{"compound": "hafnon (HfSiO4)", "system": "(100)-oriented surface", "method": "ML-r2SCAN meta-GGA", "ionization potential [eV]": 7.80}
{"compound": "BeO", "space_group": "P42/mnm", "system": "Ga on Be's site", "method": "ML-HSE06 hybrid DFT", "remark": "further charges may be stable", "(0/-1) CTL above the VBM [eV]": 6.96}